Estimated by a model fitted to DFT

| Compound | Space group | System | Functional | Remark | Result |
|---|---|---|---|---|---|
| α-quartz SiO2 | - | single F atom replacing O next to the Li_Si substitutional defect | ML-predicted HSE06 | shallow levels aren't counted | CBM-referenced depth of ε(-1/-2) 4.12 eV |
| β-Si3N4 | P63/m | tantalum atom occupying a silicon site paired with a hydrogen interstitial | estimated HSE06 | shallow levels aren't counted | 0/-1 charge-state transition energy above the VBM 4.59 eV |